## body-centered tetragonal In(101)/orthorhombic YCuS2(100) interface
ML-r2SCAN+rVV10 with HSE06 band edges results
remark: this method failed a lab check
Φ_Bn: 0.74 eV

## P21/m MoTe2(001) on P-1 HfZrO4(101) [baddeleyite (-101)]
ML-r2SCAN+rVV10 with HSE06 band edges results
remark: this method failed a lab check
Φ_Bn: 2.93 eV